Estimates, from a fitted model

# ML-estimated Debye temperature Θ_D [K]; ML-estimated enthalpy of formation [eV/at.]; ML-estimated melting point [K]
rhombohedral Yb₃Te₄ (R3̄, #148) | 170 -1.6 1700
Ta2Ti4O | 340 -0.8 2000
Fe6Mo6C | 460 -0.04 1800
EuSc₃Sb₄ | 250 -1.1 1900
Fe₀.₆₅₇Co₀.₃₃₉Al₀.₀₀₃₆Sn₀.₀₀₀₄ | 470 -0.09 1700
Nb₂GaCd | 340 -0.17 1600
HfCuSi₂O₇ | 500 -2.9 1900
Si₂Ru | 600 -0.50 1800